Within ML-r²SCAN, Sr3Al12In4Cu (P4mm, No. 99) is found to have a reflectance at 450 nm of 67.5 %.

Ni2CuB (Cmcm) was studied in ML-r²SCAN, where its reflectance at 450 nm equals 52.3 %.

BaPdZr2Sn (I4mm, No. 107) was studied in ML-r²SCAN, where its reflectance at 450 nm equals 44.9 %.

Within ML-r²SCAN, Ti24Nb3Zn3N5 (C222_1, No. 20) is found to have a reflectance at 450 nm of 52.2 %.